Task: estimate the ML-r2SCAN result for Fe6Co3Sn2SbC3 (I4/mmm).
Answer: free-carrier plasma frequency 2.3 eV